Estimates, from a fitted model

Columns: ML-estimated energy gap [electron volts]; ML-estimated enthalpy of formation [eV per atom]; ML-estimated thermal conductivity λ [W/m·K]
Na2Cd3Se4 (sodium cadmium selenide) | 2.13 -0.88 1.21
CsNdMgTe3 (cesium neodymium magnesium telluride) | 2.11 -1.42 0.80
Lu7Si6BSeO23 | 5.86 -3.45 3.29
Ag2C3N3.6Br0.4H5SI2 | 2.82 -0.01 0.76
Sr2Mg0.2Cu0.8B2O6 | 2.92 -2.78 2.43
IrSbYO4Cl | 1.86 -1.99 2.71
Cd0.3Zn0.7O (cadmium zinc oxide) | 2.67 -1.63 12.3
B3AgTe5 | 1.64 0.05 2.82